Estimates, from a fitted model

Columns: ML-estimated dielectric constant ε_∞; ML-estimated bulk modulus [GPa]
Bi0.12Eu0.88PO4 | 3.46 112
MnBi0.1Sb1.9Te4 | 30.2 29.6
Na2LaP3CuO7 | 2.98 57
NbTiLiO5 | 4.62 111
Cl19Cr3Hg | 4.40 10.5
AgCoS2 | 10.7 86
FeLaB2O6 | 3.80 143
NaAgS | 5.5 44.8
LaAl0.8Fe0.2O3 | 4.47 189
AlTlS2 | 6.0 33.2
Si0.05Ge0.95Se | 13.1 35.0
Sc1.6Tm0.4O3 | 4.04 183
Al0.94In0.06N | 4.28 200
AuTbO3 | 5.1 141
Ru4Mg3CaO12 | 8.8 200
Ti0.7Zr0.3N1.33 | 13.6 249